Estimated by a model fitted to DFT

* Fm-3m CaSe(100) on Pm-3m CsPbBr3(100): ML-predicted r²SCAN+rVV10 ideal work of separation 0.63 J m⁻²
* hexagonal Ta2AlC(0001) on a tetragonal BaTiO3(110) substrate: ML-predicted r²SCAN+rVV10 (remark: this method failed a lab check: work of separation) ideal work of separation 2.24 J m⁻²
* cubic ZrIr3(111) on a hexagonal Cr2AlC(0001) substrate: ML-predicted r²SCAN+rVV10 ideal work of separation 6.07 J m⁻²
* cubic Yb(100) on a tetragonal Nb3B2(110) substrate: ML-predicted r²SCAN+rVV10 ideal work of separation 2.75 J m⁻²
* cubic Yb(100) on a hexagonal Hf(0001) substrate: ML-predicted r²SCAN+rVV10 ideal work of separation 2.21 J m⁻²
* tetragonal V3B2(201) on a cubic ScPt3(100) substrate: ML-predicted r²SCAN+rVV10 ideal work of separation 4.76 J m⁻²
* orthorhombic IrGe(001) on an orthorhombic PtGe(011) substrate: ML-predicted r²SCAN+rVV10 ideal work of separation 3.09 J m⁻²
* P21/m TaSe3(10-2) on Pnma Sr3SiO(100): ML-predicted r²SCAN+rVV10 (remark: this method failed a lab check: work of separation) ideal work of separation 1.34 J m⁻²